Surrogate-model predictions

With ML-estimated HSE06, we obtain for a V_O vacancy paired with a nitrogen atom at an interstitial site in monoclinic HfO2 a binding energy (positive if they attract) (v_O(+2) + N_i(+2) → v_O–N_i(+4)) of -0.22 eV.
Calculations on a nearest-neighbor pair of an aluminum vacancy and lithium substituting for aluminum in wurtzite AlN in P63mc with surrogate HSE06 yield a Fermi-level-dependent binding energy at mid-gap of -0.95 eV.